Approximate values from a learned model (not calculations):

Q: What does ML-r²SCAN give for CuNbO4 (P2/c, #13)?
A: The hole mass is 2.13 m_e.

Q: What does ML-r²SCAN give for Si0.59Y0.27B0.1Al0.04O1.28N0.34 glass (remark: a learned potential made the glass)?
A: The static dielectric constant is 8.8.

Q: What does ML-r2SCAN+rVV10 give for Si0.82B0.07Ca0.06Nb0.05O1.79N0.09 glass (remark: a learned potential made the glass)?
A: The Young's modulus is 66 GPa.

Q: What does ML-r2SCAN and r2SCAN+rVV10 give for Ca3GeSe4 (Pmm2, #25)?
A: The electronic permittivity is 7.90.